Values estimated by a neural network for materials that may not exist (not first-principles results)

With ML-r2SCAN+rVV10, we obtain for the single-layer TiS3/VS2 interface an unrelaxed interfacial cleavage energy of 0.31 J/m2. With ML-r²SCAN, we obtain for As5Ca3MnNa3 [Pnma, orthorhombic] an incompressibility of 39.5 GPa. With ML-r2SCAN+rVV10, we obtain for the single-layer GaS/AuIn2 (111) interface an unrelaxed interfacial cleavage energy of 0.28 J/m2. Calculations on Ag3Ba2Li8Os9Sc6 [C2/m, monoclinic] with ML-r2SCAN, quasi-harmonic to first order yield an average linear CTE at 300 K (r2SCAN) of 13.3 ×10⁻⁶ K⁻¹. Calculations on the Be (0001)/LiYF4 (112) interface with ML-r2SCAN+rVV10 with HSE06 band edges yield an electron barrier height of 4.37 eV. With ML-r²SCAN, we obtain for CuGaS2 [I-42d, tetragonal] an incompressibility of 86 GPa. With ML-r2SCAN and HSE06, we obtain for Ba7Nb16O48Sn [Fmm2, orthorhombic] an εs of 46.0. Calculations on TaIr3/c-BN (001) with ML-r²SCAN yield an interface energy E_int of 4.55 J/m2. Calculations on As6Ba3CoLa3Pd5 [P31m, trigonal] with ML-r²SCAN yield a formation energy from the elements of -1.15 eV atom⁻¹. With ML-r²SCAN, we obtain for Tl and Rh on each other's sites in LuRh2Tl [Fm-3m] (charge: 0) a formation energy of a close antisite pair of 2.56 eV. With ML-HSE06 + SOC, we obtain for the junction between InAs and MgSTe (Te fraction 0.4375), strained to InP (001) (remark: this method failed a lab check) a CBM of MgS0.5625Te0.4375 relative to InAs of 1.45 eV. Calculations on orthorhombic W2C (010) grown on hexagonal CdSe (11-20) with ML-r2SCAN+rVV10 (remark: this method failed a lab check) yield an ideal work of separation (W_sep) of 1.99 J/m2. Calculations on MoFe2 [Pnma] with ML-r²SCAN yield a plasma energy ħω_p of 3.12 eV. Calculations on AlNa2O4Tl [R-3, rhombohedral] with ML-HSE yield a predicted bandgap of 2.91 eV. Calculations on amorphous Mo43Si30Hf27 oxide with ML-r2SCAN+rVV10 (remark: a learned potential made the glass) yield a modulus of elasticity of 59 GPa. Calculations on Bi_i diffusion in BiGa2Mg4 [I-4m2, tetragonal] (ion charge: 2, path: the easiest) with ML-r2SCAN+rVV10 on a learned potential's paths yield a migration energy of 0.36 eV. Calculations on a-Fe0.63B0.26Cr0.11 with ML-r²SCAN (remark: a learned potential made the glass) yield a formation energy per atom of 0.05 eV atom⁻¹. Calculations on rhombohedral KPrS2 (10-14) on tetragonal GeO2 (110), lattice match 2 with ML-r2SCAN+rVV10 with HSE06 band edges (remark: 4f levels left out) yield a VBM of KPrS2 relative to GeO2 of 2.30 eV. With ML-r2SCAN+rVV10, we obtain for a (11-26)-oriented surface of As2InLaMg5Zn5 [R3m, rhombohedral] an E_surf of 0.94 J/m2. With ML-r²SCAN, we obtain for B in hcp Co at 900 K a segregation free energy at grain boundaries (ΔF_seg) of -1.26 eV. Calculations on a (103)-oriented surface of DyPd2Si2 [I4/mmm, tetragonal] with ML-RPBE yield an energy of hydrogen adsorption with the revised Perdew–Burke–Ernzerhof (RPBE) functional of -0.18 eV. With ML-r2SCAN+rVV10 with HSE06 band edges, we obtain for the Ru (0001)/LiYF4 (112) interface an electron barrier height of 4.23 eV. With ML-r²SCAN, we obtain for Zr3Ti4 [P63/m] a plasma energy ħω_p of 2.46 eV. Calculations on ScSb/AlN (000-1) with ML-r2SCAN with HSE06 band edges (remark: this method failed a lab check) yield an electron barrier height of 2.10 eV.